Machine-learning estimates, not calculations

1. P4/nmm InBi(001) on Fm-3m ZrC(100): surrogate r²SCAN+rVV10 ideal work of separation 0.79 J/m^2
2. Cmcm Gd3NbO7(010) on R-3m RbSmO2(10-14): surrogate r²SCAN+rVV10 ideal work of separation 1.1 J/m^2